Estimated by a model fitted to DFT

surrogate r²SCAN+rVV10 gives I41/amd TiO2(101) on Pna21 MgGeN2(100) an interface separation energy of 1.89 J m⁻².
surrogate r²SCAN+rVV10 gives the trigonal SrMg2As2(0001)/rhombohedral NiTiO3(0001) interface an interface separation energy of 1.67 J m⁻².
surrogate r²SCAN+rVV10 gives the hexagonal Nb3Te4(10-10)/NaCl-type NaI(110) interface (remark: this method failed a lab check: work of separation) an interface separation energy of 0.48 J m⁻².
surrogate r²SCAN+rVV10 predicts that the oP10-CrB4(101)/cubic SrN2O6(100) interface (remark: this method failed a lab check: work of separation) has an interface separation energy of 0.7 J m⁻².
surrogate r²SCAN+rVV10 gives the α-Co2Si(001)/orthorhombic K2PtS2(001) interface (remark: this method failed a lab check: work of separation) an interface separation energy of 0.54 J m⁻².
surrogate r²SCAN+rVV10 gives the HfO2(001) (Pbca)/cubic PbS(110) interface an interface separation energy of 0.55 J m⁻².
surrogate r²SCAN+rVV10 predicts that Cmcm ZrGe2(010) on Cmcm YGe(001) has an interface separation energy of 2.13 J m⁻².
surrogate r²SCAN+rVV10 gives Fm-3m Ir(111) on P6/mmm LaCu2(0001) an interface separation energy of 3.8 J m⁻².
surrogate r²SCAN+rVV10 gives the monoclinic Pt5Se4(001)/tetragonal YSi2(001) interface an interface separation energy of 1.54 J m⁻².
surrogate r²SCAN+rVV10 gives P42/mnm RuO2(100) on Cmcm BaPd(010) an interface separation energy of 2.18 J m⁻².
surrogate r²SCAN+rVV10 predicts that the monoclinic Nb2O5(100)/cubic K2Se(111) interface has an interface separation energy of 0.39 J m⁻².
surrogate r²SCAN+rVV10 gives the hexagonal Ho(0001)/tetragonal Mo2N(001) interface an interface separation energy of 3.48 J m⁻².
surrogate r²SCAN+rVV10 predicts that the trigonal Co2AlSi2(0001)/cubic K2PdCl6(111) interface (remark: this method failed a lab check: work of separation) has an interface separation energy of 0.86 J m⁻².
surrogate r²SCAN+rVV10 predicts that the Nb(110)/β-silicon nitride-type Si3N4(0001) interface (remark: this method failed its lab check) has a work of interfacial separation per unit area of 3.4 J m⁻².
surrogate r²SCAN+rVV10 predicts that Im-3m V(111) on Pnma Co2Si(101) has an interface separation energy of 5.31 J m⁻².
surrogate r²SCAN+rVV10 predicts that Pa-3 PdSb2(100) on Pm-3m YPd3(100) has an interface separation energy of 2.56 J m⁻².
surrogate r²SCAN+rVV10 gives C2/m AlNbO4(001) on Pnma CuSbS2(001) an interface separation energy of 0.37 J m⁻².
surrogate r²SCAN+rVV10 predicts that the tetragonal Zr2Ni(110)/hexagonal Be(0001) interface has an interface separation energy of 3.34 J m⁻².
surrogate r²SCAN+rVV10 predicts that the hexagonal TiB2(10-12)/B3 AlSb(100) interface (remark: this method failed a lab check: work of separation) has an interface separation energy of 2.61 J m⁻².
surrogate r²SCAN+rVV10 gives P63/mmc PtSb(10-10) on I-42d AgAlSe2(101) (remark: this method failed a lab check: work of separation) an interface separation energy of 0.62 J m⁻².
surrogate r²SCAN+rVV10 predicts that Fd-3m YNi2(100) on Fm-3m Cu(100) has an interface separation energy of 3.52 J m⁻².
surrogate r²SCAN+rVV10 gives the cubic LaNi2(111)/cubic InSb(110) interface (remark: this method failed a lab check: work of separation) an interface separation energy of 1.82 J m⁻².
surrogate r²SCAN+rVV10 predicts that the rhombohedral NiS(11-20)/B2 LiTl(110) interface has an interface separation energy of 1.54 J m⁻².
surrogate r²SCAN+rVV10 predicts that Fm-3m La(111) on I41md TaAs(101) has an interface separation energy of 3.08 J m⁻².
surrogate r²SCAN+rVV10 predicts that R-3m RbSmO2(0001) on Cmc21 Ag2GeS3(100) has an interface separation energy of 0.5 J m⁻².
surrogate r²SCAN+rVV10 predicts that the cubic TiN(100)/α-Ti2Se(100) interface has an interface separation energy of 2.02 J m⁻².
surrogate r²SCAN+rVV10 gives the face-centered cubic Rh(111)/hexagonal TaB2(0001) interface an interface separation energy of 6.1 J m⁻².
surrogate r²SCAN+rVV10 predicts that the rhombohedral CuAlO2(01-12)/chalcopyrite MgGeP2(101) interface has an interface separation energy of 1.08 J m⁻².
surrogate r²SCAN+rVV10 gives the NaCl-type InTe(100)/SiO2(001) (P4_12_12) interface (remark: this method failed a lab check: work of separation) an interface separation energy of 0.95 J m⁻².
surrogate r²SCAN+rVV10 predicts that the La(001)/MgF2(110) interface (remark: this method failed a lab check: a work of adhesion's change between two substrates) has a work of interfacial separation per unit area of 0.7 J m⁻².
surrogate r²SCAN+rVV10 predicts that Cmcm TiSi2(001) on Pnma BeAl2O4(100) (remark: this method failed a lab check: work of separation) has an interface separation energy of 1.32 J m⁻².
surrogate r²SCAN+rVV10 predicts that the hexagonal Tc(10-10)/oP10-CrB4(101) interface has an interface separation energy of 4.27 J m⁻².